These calculated values have been blurred a little, so none is exact.

The approximate r2SCAN+rVV10 with HSE06 band edges number for the valence band offset ΔE_v (positive if lower in SnSe2) of the SnSe2/HfNBr vdW heterojunction (remark: this method failed a lab check: barrier for holes) is -0.52 eV.
We report the approximate r2SCAN+rVV10 with HSE06 band edges valence band offset ΔE_v (positive if lower in MgAl2Se4) for MgAl2Se4 on WSi2N4 (remark: this method failed a lab check: barrier for holes) as about -0.5 eV.
The approximate r2SCAN+rVV10 with HSE06 band edges result for the valence band offset ΔE_v (positive if lower in PtTeS) of PtTeS on WSeTe (remark: unreliable, as it has next to no gap; this method failed a lab check: barrier for holes) is 1.27 eV.
Here the valence band offset ΔE_v (positive if lower in PtSeTe) for the PtSeTe/MoSeS vdW heterojunction (remark: this method failed a lab check: barrier for holes) is given by approximate r2SCAN+rVV10 with HSE06 band edges as -1.05 eV.
For the valence band offset ΔE_v (positive if lower in In2Se3-oct) for In2Se3-oct on MoS2 (remark: this method failed a lab check: barrier for holes), the approximate r2SCAN+rVV10 with HSE06 band edges value is about 0.2 eV.
Approximate r2SCAN+rVV10 with HSE06 band edges | the SnS/PtTeS vdW heterojunction (remark: unreliable, as it has next to no gap; this method failed a lab check: barrier for holes) | valence band offset ΔE_v (positive if lower in SnS) | -1.08 eV
Here the valence band offset ΔE_v (positive if lower in PtS2) for the PtS2/PtSeTe vdW heterojunction (remark: this method failed a lab check: barrier for holes) is given by approximate r2SCAN+rVV10 with HSE06 band edges as about 1.69 eV.
The entry for HgI2 on ZrS3 (remark: this method failed a lab check: barrier for holes) records the approximate r2SCAN+rVV10 with HSE06 band edges valence band offset ΔE_v (positive if lower in HgI2) as about -0.25 eV.
For the SnS2/MoTe2 vdW heterojunction (remark: unreliable, as it has next to no gap; this method failed a lab check: barrier for holes), we find the approximate r2SCAN+rVV10 with HSE06 band edges valence band offset ΔE_v (positive if lower in SnS2) to be about 1.77 eV.
The short answer is that the approximate r2SCAN+rVV10 with HSE06 band edges valence band offset ΔE_v (positive if lower in PtTeS) for the PtTeS/PtTeSe vdW heterojunction (remark: this method failed a lab check: barrier for holes) is about 0.9 eV.
Applied to the arsenene/Sb2Te3 vdW heterojunction (remark: this method failed a lab check: barrier for holes), approximate r2SCAN+rVV10 with HSE06 band edges gives the valence band offset ΔE_v (positive if lower in arsenene) as 0.67 eV.
The valence band offset ΔE_v (positive if lower in arsenene) obtained with approximate r2SCAN+rVV10 with HSE06 band edges for the arsenene/MoS2 vdW heterojunction (remark: this method failed a lab check: barrier for holes) is about -0.44 eV.
Using approximate r2SCAN+rVV10 with HSE06 band edges, we find that the valence band offset ΔE_v (positive if lower in HfSSe) for the HfSSe/PdSe2 vdW heterojunction (remark: this method failed a lab check: barrier for holes) is 0.6 eV.
We consider the MoSSe/MoxW1−xS2 (x = 0.5) vdW heterojunction (remark: this method failed a lab check: barrier for holes), for which the approximate r2SCAN+rVV10 with HSE06 band edges valence band offset ΔE_v (positive if lower in MoSSe) is -0.47 eV.
With approximate r2SCAN+rVV10 with HSE06 band edges, the valence band offset ΔE_v (positive if lower in Bi2Te2Se) for Bi2Te2Se on SnSe2 (remark: this method failed a lab check: barrier for holes) is -1.11 eV.
We report the approximate r2SCAN+rVV10 with HSE06 band edges valence band offset ΔE_v (positive if lower in Mo0.25W0.75S2) for Mo0.25W0.75S2 on ZrSSe (remark: this method failed a lab check: barrier for holes) as about -0.44 eV.
